{"formula": "Pr₂BeC₂", "sg": "C2/m, no. 12", "case": "(010) face", "xc": "ML-r2SCAN", "work function [eV]": 2.89}